{"compound": "MnTi3V2(PO4)6", "space_group": "No. 146", "method": "ML-r2SCAN+U", "predicted energy band gap [eV]": 0.7}